At the ML-r2SCAN level, Mn3Sn2Se2 (R-3m) shows a shear modulus μ of 29.1 GPa.

At the ML-r2SCAN level, Rb6Br2ClF3 (P-1) (remark: without LO-TO splitting) shows a highest phonon wavenumber at q = 0 (without LO–TO splitting) of 240 cm-1.

At the ML-r2SCAN+rVV10 with HSE06 band edges level, α-SnWO4(010) on orthorhombic TaVO5(010) shows a ΔEv (SnWO4 relative to TaVO5) of 2.59 eV.

At the ML-r2SCAN level, Be in the Cu matrix (T = 650 K) shows a ΔG_seg at grain boundaries of -0.40 eV.

At the ML-r2SCAN+D3 level, GaSbSe glass (atomic ratio Ga:Sb:Se = 12:16:72) (remark: a learned potential made the glass) shows a ΔE_form of -0.20 eV atom⁻¹.

At the ML-r2SCAN level, Sr5Zn3Ni2As10Pd5 (P21/c) shows a predicted E_gap of 0.00 eV.

According to ML-r2SCAN, one iron and one tantalum atom with their lattice sites swapped in TaFe3 (P-6m2) (charge: 0) has a total energy change on exchanging the positions of two nearby atoms of 0.09 eV.

At the ML-r2SCAN level, KVO2(BrO3)2 (P21/c) shows a formation energy per atom of -0.88 eV atom⁻¹.

At the ML-r2SCAN+rVV10 level, amorphous Si39P31Mg30 oxide (remark: a learned potential made the glass) shows a per-atom formation energy of -2.81 eV atom⁻¹.

According to ML-r2SCAN+rVV10 with HSE06 band edges, Pm-3m Ti3AlC(100) on I-42d CuInTe2(001) (remark: this method failed a lab check) has an electron barrier height of 0.48 eV.

According to ML-DD-r2SCANH with spin-orbit coupling, CaSr2BeO4 (I-42m) has a predicted E_gap of 6.35 eV.

According to ML-r2SCAN with HSE06 band edges, Sn4As3 deposited on 3C-SiC(001) (remark: this method failed a lab check) has an electron barrier height of 0.32 eV.

At the ML-r2SCAN+rVV10 with HSE06 band edges level, an Al-on-Mg substitution in Mg2CdSe3 (Cc) (in the growth that favours it most) (remark: further charges may be stable) shows a formation energy with the Fermi level at midgap of -0.44 eV.

At the ML-r2SCAN level, BiCuOSe (P4/nmm) shows an εs of 111.

According to ML-r2SCAN, PdIrSbO6 (P-31c) has a mean linear CTE at 300 K of 6.5 ppm/°C.

According to ML-r2SCAN+rVV10, Rb3K3CdCoMnSe6 (C2/m) has a predicted E_gap of 1.20 eV.

According to ML-r2SCAN, the (10-10) surface of Sr5Ge7 (P-62m) has a vacuum work function of 2.94 eV.

At the ML-r2SCAN level, CoN2Se2 (C2/m) shows a mean linear CTE at 300 K of 19.5 ppm/°C.

According to ML-r2SCAN+rVV10, fcc Cu(111) on trigonal SiO2(01-11) (remark: this method failed a lab check) has a work of separation per unit area of 1.23 J m-2.

According to ML-r2SCAN+D3, GeSiAsTe glass (atomic ratio Ge:Si:As:Te = 22:48:10:20) (remark: a learned potential made the glass) has a predicted band gap excluding tail states of 1.33 eV.

According to ML-HSE06+SOC, the AlAs–ZnxMg1−xSe (x = 0.6875) heterointerface, pseudomorphic on GaSb(110) (remark: this method failed a lab check) has a ΔEv (AlAs relative to Zn0.6875Mg0.3125Se) of 0.81 eV.

According to ML-r2SCAN, K7Ac11Hf7Ti3O40 (Imm2) has a K0 of 117 GPa.

At the ML-r2SCAN level, the (10-10) surface of Ba4H6S (P63mc) shows an ionization energy of 4.39 eV.

At the ML-r2SCAN+U level, the (110) Zn2VO(PO4)2 surface (I4cm) (from the bulk band edges) shows an ionization energy of 7.46 eV.